Machine-learning estimates for possibly hypothetical materials (not first-principles results):

SnMg2S4 [P4122, #91] / ML-HSE06 / electronic polarizability volume 21 Å³ per formula unit
AgRbSb2S4 [Cmcm, #63] / ML-r²SCAN + SOC / hole-band spin splitting 0.0 meV
BaK2As2O7 [I4/m, #87] / ML-r2SCAN / vibrational free energy at 1000 K -284 meV per atom
HfY8Ce3Cs8Se24 [C2/m, #12] / ML-r²SCAN+rVV10 / density of states effective mass of holes 2.9 m₀
scandium(III) sulfide (Sc2S3) [I213, #199] / ML-r2SCAN / r2SCAN band gap without spin-orbit coupling 1.8 eV
Sc2H14C21Br6O7 [P1, #1] / ML-r²SCAN+rVV10 / crystal density 2.3 g/cc
PtSn6Hf3O20 [C2/c, #15] / ML-r2SCAN / hole polaron binding energy 285 meV
a-B20.3Zn7.3Si5.7Nb5O61.7 / ML-r²SCAN+rVV10 (remark: a learned potential made the glass) / average cation coordination 3.7